Approximate values from a learned model:

According to ML-HSE06, C2H2CuN3 [P-1] has an estimated bandgap of 3.7 eV.